formula	method	remark	interface separation energy [J m-2]
film of ScNiSb(110) on nickel monosilicide (001), coincidence cell 3	ML-r²SCAN+rVV10	this method failed a lab check	2.6